ML estimates.

Q: What does ML-DD-RSH-CAM give for O vacancy in C4H4O2 (P21) (remark: further charges may be stable)?
A: The ε(+/0) − E_v is 2.1 eV.

Task: estimate the ML-r2SCAN with HSE06 band edges result for Cl_O in SrZnO2 (Pnma, no. 62) (remark: further charges may be stable).
Answer: ε(+/0) − E_v 3.8 eV

Task: estimate the ML-DFT-HSE06 result for Sc on Mg's site in MgSiO3 (R-3c) (remark: further charges may be stable).
Answer: ε(+/0) − E_v 6.4 eV

Q: What does ML-r2SCAN+rVV10 with HSE06 band edges give for H vacancy in Sr2MgH6 (P-3m1) (remark: further charges may be stable)?
A: The ε(+/0) − E_v is 2.8 eV.

Q: What does ML-DFT-HSE06 give for Se_O in SiO2 (C2/c, no. 15) (remark: further charges may be stable)?
A: The ε(+/0) − E_v is 1.6 eV.

Task: estimate the ML-DFT-HSE06 result for V_Gd in GdBi17As6Te18 (P1, no. 1) (remark: further charges may be stable).
Answer: ε(+/0) − E_v 0.2 eV

Task: estimate the ML-DFT-HSE06 result for Mg_Bi in BiNb3O9 (P21/m, no. 11) (remark: further charges may be stable).
Answer: ε(+/0) − E_v 0.6 eV

Q: What does ML-r2SCAN with HSE06 band edges give for F on O's site in CaB4O7 (Pmn21) (remark: further charges may be stable)?
A: The ε(+/0) − E_v is 6.2 eV.